Surrogate-model predictions

According to estimated r2SCAN+rVV10, a δ-Ni2Si (001)/cubic CsCl (110) junction (remark: this method failed a lab check: work of separation) has an ideal work of separation (W_sep) of 0.61 J m-2. At the estimated r2SCAN+rVV10 level, a cubic PdCu3 (111)/zinc-blende AlSb (111)B junction (remark: this method failed a lab check: work of separation) shows an ideal work of separation (W_sep) of 1.8 J m-2. According to estimated r2SCAN+rVV10, P6/mmm TiB2(10-12) on Immm V3B4(001) has an ideal work of separation (W_sep) of 5.48 J m-2. According to estimated r2SCAN+rVV10, a fcc Au (111)/hexagonal MoN (10-11) junction has an ideal work of separation (W_sep) of 2.39 J m-2. According to estimated r2SCAN+rVV10, an orthorhombic Sr3Sn2O7 (100)/half-Heusler VFeSb (100) junction has an ideal work of separation (W_sep) of 1.62 J m-2. According to estimated r2SCAN+rVV10, P63/mmc PdTe(10-10) on I4/mcm W2B(001) has an ideal work of separation (W_sep) of 3.22 J m-2. At the estimated r2SCAN+rVV10 level, I4/mcm TlInTe2(110) on P4/nmm SrHBr(001) shows an ideal work of separation (W_sep) of 0.26 J m-2. At the estimated r2SCAN+rVV10 level, Ca (111)/V-ended VB2 (0001) (remark: this method has passed no lab check, and failed one on pairs that react) shows a separation work of 2.13 J m-2. At the estimated r2SCAN+rVV10 level, a L10 NbIr (101)/1T'-MoTe2 (001) junction shows an ideal work of separation (W_sep) of 1.51 J m-2. At the estimated r2SCAN+rVV10 level, a rhombohedral KNdS2 (10-14)/orthorhombic SiSe2 (010) junction shows an ideal work of separation (W_sep) of 0.27 J m-2. At the estimated r2SCAN+rVV10 level, a L10 NbIr (100)/cubic V3Sb (111) junction shows an ideal work of separation (W_sep) of 4.98 J m-2. At the estimated r2SCAN+rVV10 level, a hexagonal Sc5Si3 (0001)/bcc Mo (110) junction shows an ideal work of separation (W_sep) of 3.95 J m-2. According to estimated r2SCAN+rVV10, a hexagonal Sr (10-10)/delafossite PtCoO2 (0001) junction has an ideal work of separation (W_sep) of 4.57 J m-2. At the estimated r2SCAN+rVV10 level, a monoclinic Sr2Ru3O10 (10-1)/tetragonal Sr2TiO4 (001) junction (remark: this method failed a lab check: work of separation) shows an ideal work of separation (W_sep) of 0.93 J m-2. At the estimated r2SCAN+rVV10 level, an orthorhombic V6Si5 (110)/cubic PbTe (100) junction (remark: this method failed a lab check: work of separation) shows an ideal work of separation (W_sep) of 1.35 J m-2. According to estimated r2SCAN+rVV10, a hexagonal PtSb (10-11)/hexagonal HfB2 (10-11) junction has an ideal work of separation (W_sep) of 2.91 J m-2. At the estimated r2SCAN+rVV10 level, a cubic BaF2 (111)/hexagonal perovskite Ba5Nb4O15 (0001) junction shows an ideal work of separation (W_sep) of 0.43 J m-2. According to estimated r2SCAN+rVV10, In (101)/Si-ended La2SiO5 (010) (remark: this method failed a lab check: a work of adhesion's change between two substrates) has a separation work of 0.48 J m-2. According to estimated r2SCAN+rVV10, Pnma YF3(010) on C2/m BiSe2(100) has an ideal work of separation (W_sep) of 0.22 J m-2. According to estimated r2SCAN+rVV10, a rhombohedral KSmS2 (10-11)/tetragonal CuAlS2 (110) junction has an ideal work of separation (W_sep) of 0.42 J m-2. According to estimated r2SCAN+rVV10, Ca (111)/Ni2Si (101) (remark: this method has passed no lab check, and failed one on pairs that react) has a separation work of 2.55 J m-2. At the estimated r2SCAN+rVV10 level, a D03 Fe3Si (110)/fcc Rh (110) junction shows an ideal work of separation (W_sep) of 4.97 J m-2. According to estimated r2SCAN+rVV10, a cubic AgBr (100)/cubic CdS (100) junction has an ideal work of separation (W_sep) of 0.82 J m-2. According to estimated r2SCAN+rVV10, Fm-3m Cu(110) on P63/mmc Os(0001) has an ideal work of separation (W_sep) of 3.84 J m-2. At the estimated r2SCAN+rVV10 level, Re (0001)/RuO2 (100) (remark: this method has passed no lab check, and failed one on pairs that react) shows a separation work of 3.71 J m-2. According to estimated r2SCAN+rVV10, a cubic MgS (100)/tetragonal BaO2 (001) junction has an ideal work of separation (W_sep) of 1 J m-2. At the estimated r2SCAN+rVV10 level, a tetragonal NbAs (001)/hexagonal NdGa2 (10-11) junction shows an ideal work of separation (W_sep) of 3.22 J m-2. According to estimated r2SCAN+rVV10, a C15 YNi2 (110)/cubic SrTl (111) junction has an ideal work of separation (W_sep) of 2.09 J m-2. According to estimated r2SCAN+rVV10, a hexagonal Ru (0001)/trigonal GaPO4 (0001) junction (remark: this method failed a lab check: work of separation) has an ideal work of separation (W_sep) of 2.22 J m-2. According to estimated r2SCAN+rVV10, Pnma Ru2Si(001) on Pm-3n Nb3Pt(100) has an ideal work of separation (W_sep) of 4.61 J m-2. At the estimated r2SCAN+rVV10 level, a hexagonal Nb2GaC (0001)/trigonal La2O3 (0001) junction (remark: this method failed a lab check: work of separation) shows an ideal work of separation (W_sep) of 2.11 J m-2. At the estimated r2SCAN+rVV10 level, a fcc Pb (111)/orthorhombic KAuO2 (010) junction (remark: this method failed a lab check: work of separation) shows an ideal work of separation (W_sep) of 0.21 J m-2.